Approximate values from a learned model for possibly hypothetical materials

| formula | space group | method | remark | result |
|---|---|---|---|---|
| SrSc3HfN5 | #156 | ML-r2SCAN meta-GGA | - | E_f -1.91 eV atom⁻¹ |
| α-W(111) contact on trigonal BaMg2As2(10-11) | - | ML-r2SCAN+rVV10 with HSE06 band edges | this method failed a lab check | Schottky barrier Φn 0.20 eV |